Estimated by a model fitted to DFT

compound & space group & case & functional & remark & result \\
\hline
wurtzite BeO & P63mc & interstitial Fe next to interstitial H & surrogate DFT-HSE06 & - & binding energy (positive if they attract) (Fe_i(-2) + H_i(-1) → Fe_i–H_i(-3)) -0.46 eV \\
rhombohedral LaAlO3 & R-3c & Sn_{Al}-Ga_{O} & surrogate DFT-HSE06 & - & binding energy (positive if they attract) (Ga_O(-2) + Sn_Al(0) → Ga_O–Sn_Al(-2)) 0.84 eV \\
monoclinic HfO2 & P2_1/c & Ni_{i}-Al_{Hf} & ML-DFT-HSE06 & shallow levels aren't counted & transition level above valence band (0/-1) 3.64 eV \\
beta-Si3N4 & P6_3/m & Si_{N}-Na_{Si} & ML-DFT-HSE06 & shallow levels aren't counted & transition level above valence band (+3/+2) 0.98 eV \\
Si2 Ti1 & Fddd & diffusion of the As_{Ti}-V_{Ti} complex, C54 & estimated DFT-r2SCAN & - & migration barrier 3.64 eV \\
tetragonal SrTiO3 & I4/mcm & W_{Sr}-P_{O} & surrogate DFT-HSE06 & shallow levels aren't counted & transition level below conduction band (+7/+5) 1.76 eV \\
4H-SiC & P63mc & Sn on C's site next to a vacancy of Si & ML-estimated DFT-HSE06 & - & binding energy (positive if they attract) (Sn_C(+2) + v_Si(0) → Sn_C–v_Si(+2)) 4.95 eV \\
α-GaN & - & Cu_{i}-Cd_{Ga} & ML-estimated DFT-HSE06 & - & binding energy (positive if they attract) (Fermi level at the conduction band's bottom) 0.72 eV \\
rutile SnO2 & P42/mnm & In on Sn's site next to Na on Sn's site & estimated DFT-HSE06 & - & binding energy (positive if they attract) (between neutral defects) 1.17 eV \\
cubic Sc2O3 & - & V_{O}-B_{Sc} & estimated DFT-HSE06 & shallow levels aren't counted & transition level above valence band (+1/0) 4.34 eV \\
Si-I & - & Te_{Si}-Pd_{Si} & surrogate DFT-HSE06 & - & binding energy (positive if they attract) (between neutral defects) 1.65 eV \\
C-type Y2O3 & - & F_{O}-Ba_{Y} & surrogate DFT-HSE06 & shallow levels aren't counted & transition level above valence band (+2/+1) 0.31 eV \\
cubic AlAs & - & V_{As}-W_{Al} & surrogate DFT-HSE06 & - & binding energy (positive if they attract) (W_Al(+1) + v_As(-1) → W_Al–v_As(0)) 1.79 eV \\
alpha-Al2O3 & R-3c & Na_{i}-N_{O} & estimated DFT-HSE06 & shallow levels aren't counted & transition level above valence band (+4/+2) 0.63 eV \\
zinc-blende ZnS & F-43m & Na_{Zn}-Cl_{S} & ML-estimated DFT-HSE06 & - & binding energy (positive if they attract) (Fermi level at the valence band's top) 0.87 eV \\
bixbyite In2O3 & Ia-3 & S_{O}-Mo_{In} & surrogate DFT-HSE06 & shallow levels aren't counted & transition level above valence band (+3/+2) 1.6 eV \\
hexagonal BN & - & Sc_{B}-Br_{N} & ML-predicted DFT-HSE06 & - & binding energy (positive if they attract) (between neutral defects) 1.19 eV \\
ceria (CeO2) & - & V_{Ce}-La_{Ce} & estimated DFT-HSE06 & - & binding energy (positive if they attract) (La_Ce(-1) + v_Ce(0) → La_Ce–v_Ce(-1)) 0.62 eV \\
wurtzite AlN & - & N_{i}-As_{N} & estimated DFT-HSE06 & shallow levels aren't counted & transition level below conduction band (-1/-3) 0.65 eV \\
ordered Hf0.5Zr0.5O2 & Pc & Zr_{i}-Be_{Hf}, an ordered alloy & estimated DFT-HSE06 & - & binding energy (positive if they attract) (Fermi level at the conduction band's bottom) 0.58 eV \\
B4 ZnO & - & C_{O}-Ag_{Zn} & ML-estimated DFT-HSE06 & - & binding energy (positive if they attract) (Ag_Zn(0) + C_O(+1) → Ag_Zn–C_O(+1)) 2.14 eV \\
fluorite CaF2 & - & C_{i}-W_{Ca} & ML-predicted DFT-HSE06 & - & binding energy (positive if they attract) (Fermi level at the conduction band's bottom) 1.13 eV \\
Ga1 In1 O4 Zn1 & P2/m & Co_{i}-Li_{Zn}, an ordered alloy & surrogate DFT-HSE06 & - & binding energy (positive if they attract) (Li_Zn(0) + Co_i(+2) → Li_Zn–Co_i(+2)) 1.39 eV \\
O2 Zr1 & P4_2/nmc & Pt interstitial migration, tetragonal, charge state +4 & ML-DFT-HSE06 & - & migration barrier 2.79 eV \\